Machine-learning estimates, not calculations

Formula, Method, Remark, Result
YSi2(11-20) (P6/mmm) on a LiPd(10-10) (P-6m2) substrate, estimated r2SCAN+rVV10, -, separation work 2.74 J m⁻²
IrO2(101) (rutile type) with a Ce(001) overlayer, estimated r2SCAN+rVV10, "this method has passed no lab check, and failed one on pairs that react", ideal work of separation (W_sep) 5.68 J m⁻²
IrGe4(10-11) (P3121) on a HfH2(101) (I4/mmm) substrate, estimated r2SCAN+rVV10, -, separation work 1.94 J m⁻²
I4/mmm Dy2O2Te(103) on F-43m ZnTe(110), estimated r2SCAN+rVV10, -, separation work 0.5 J m⁻²
Fm-3m Ni(111) on Pbcn FeAl3Si2(110), estimated r2SCAN+rVV10, -, separation work 3.97 J m⁻²
ZrTe3(001) (P21/m) on a MnPt(001) (P4/mmm) substrate, estimated r2SCAN+rVV10, -, separation work 1.9 J m⁻²
CuAu(110) (P4/mmm) on a MgO(100) (Fm-3m) substrate, estimated r2SCAN+rVV10, this method failed a lab check: work of separation, separation work 0.8 J m⁻²
PtSn(10-10) (P63/mmc) on a BaTiO3(100) (Amm2) substrate, estimated r2SCAN+rVV10, this method failed a lab check: work of separation, separation work 0.97 J m⁻²